Task: estimate the ML-r2SCAN on a learned potential's paths result for V_O migration in TaLuO4 (P2/c) (ion charge: -2, path: the easiest).
Answer: migration barrier 0.94 eV

Task: estimate the ML-r2SCAN on a learned potential's paths result for Li interstitial migration in Li6NI3 (I4/m) (ion charge: 3, path: the easiest).
Answer: migration barrier 0.52 eV

Task: estimate the ML-HSE06 on a learned potential's paths result for Ba interstitial migration in Ba3YC2N4F5 (Cm) (ion charge: 2, path: the easiest).
Answer: migration barrier 0.88 eV

Task: estimate the ML-HSE06 on a learned potential's paths result for V_Zn migration in Hg6Zn3Be3Te4Se8 (P2/c) (ion charge: 2, path: the easiest).
Answer: migration barrier 1.14 eV

Q: What does ML-r2SCAN on a learned potential's paths give for V_Nb migration in NbCsO3 (P-421c) (ion charge: 1, path: the easiest)?
A: The migration barrier is 1.92 eV.

Q: What does ML-r2SCAN on a learned potential's paths give for V_Ag migration in Ag2K2GeTe4 (Fddd) (ion charge: 1, path: the easiest)?
A: The migration barrier is 0.55 eV.

Task: estimate the ML-HSE06 on a learned potential's paths result for Ag interstitial migration in HgAgSeI (Pmma) (ion charge: 1, path: the easiest).
Answer: migration barrier 0.10 eV

Q: What does ML-r2SCAN+U on a learned potential's paths give for V_O migration in Ni7CoAs8O24 (P21/c) (ion charge: -2, path: the easiest)?
A: The migration barrier is 0.98 eV.

Task: estimate the ML-r2SCAN on a learned potential's paths result for V_Sr migration in Sr2Ge (Fm-3m) (ion charge: 2, path: the easiest).
Answer: migration barrier 0.50 eV

Q: What does ML-r2SCAN on a learned potential's paths give for Sr migration by the vacancy mechanism in SrTi2O5 (Cmce) (charge: 2, path: the easiest)?
A: The migration barrier is 2.44 eV.

Q: What does ML-HSE06 on a learned potential's paths give for V_Ho migration in Ho2Se2O (R-3m) (ion charge: 3, path: the easiest)?
A: The migration barrier is 1.80 eV.

Q: What does ML-HSE06 on a learned potential's paths give for P migration by the interstitial mechanism in Cs2BaMoP2O9 (P-1) (charge: 1, path: the easiest)?
A: The migration barrier is 1.09 eV.

Task: estimate the ML-r2SCAN on a learned potential's paths result for V_Mo migration in PtMo2 (I4/mmm) (path: the easiest).
Answer: migration barrier 1.38 eV

Q: What does ML-r2SCAN+rVV10 on a learned potential's paths give for V_O migration in KScS2O8 (P-3m1) (ion charge: -2, path: the easiest)?
A: The migration barrier is 0.64 eV.

Q: What does ML-r2SCAN+rVV10 on a learned potential's paths give for V_Sb migration in SbP2 (R-3m) (path: the easiest)?
A: The migration barrier is 0.82 eV.

Task: estimate the ML-r2SCAN on a learned potential's paths result for V_Rh migration in Rh4Mn3Zn (Pmmm) (path: the easiest).
Answer: migration barrier 2.26 eV

Task: estimate the ML-r2SCAN+U on a learned potential's paths result for V_Gd migration in CrGdTeO6 (P-31c) (ion charge: 3, path: the easiest).
Answer: migration barrier 3.61 eV

Q: What does ML-r2SCAN on a learned potential's paths give for V_F migration in ScOF (R-3m) (ion charge: -1, path: the easiest)?
A: The migration barrier is 0.62 eV.

Task: estimate the ML-r2SCAN on a learned potential's paths result for Zn interstitial migration in GaRhZnO4 (R3m) (ion charge: 2, path: the easiest).
Answer: migration barrier 0.27 eV

Task: estimate the ML-r2SCAN+rVV10 on a learned potential's paths result for V_Zn migration in AlZn2AgTe4 (I-4) (ion charge: 1, path: the easiest).
Answer: migration barrier 1.04 eV

Task: estimate the ML-r2SCAN on a learned potential's paths result for V_O migration in SnCa2O4 (I4/mmm) (ion charge: -2, path: the easiest).
Answer: migration barrier 0.43 eV

Task: estimate the ML-r2SCAN on a learned potential's paths result for V_Te migration in RhYTe2 (Amm2) (path: the easiest).
Answer: migration barrier 1.13 eV

Q: What does ML-r2SCAN on a learned potential's paths give for V_Ni migration in AuNi3 (Pm-3m) (path: the easiest)?
A: The migration barrier is 0.95 eV.

Q: What does ML-r2SCAN on a learned potential's paths give for V_Cd migration in TiCd2O4 (Pnn2) (ion charge: 2, path: the easiest)?
A: The migration barrier is 0.60 eV.